Estimates, from a fitted model

Table. ML-estimated forbidden gap [electron volts].
Ca₀.₇₇Sn₀.₂₃S = 2.35
BaMg₂P₂O₈ = 7.27
K2SrSnS4 = 3.19
Na0.2Li0.8In2CuSe4 (space group I-42d) = 1.40
K₄HgSb₂ = 1.23
Cs₂In₁₂Se₁₉ = 1.87
K₃Al₆IO₁₀ = 5.60
LiNaGeIn₂S₅ = 2.63
Tl0.9In0.65Ge0.35Se2 = 1.73
B₂Te₃ = 1.58
In₀.₉Al₀.₁As = 0.62
ScAgS₂ = 2.07
Ba0.98Sr0.02CuSO = 1.50
TlCuHg₂Se₄ = 0.49
Tl₀.₉₆Cd₀.₀₄Te = 0.36
Sb₁.₆P₀.₄O₅ = 3.82
Te3H2OF12 (space group Cm) = 5.35
BiCr0.2Mn0.8O3 = 1.34
CaPr₂S₄ = 2.57
Sr₆Mn₆ZrO₁₄ = 2.91
Al₀.₉₂Co₀.₀₈F₃ = 5.85
Bi₀.₉Se₂Sb₂.₁NO₁₁ = 3.58
Cu3PSe3.17S0.83 = 1.57
CaPt₃S₄ = 0.83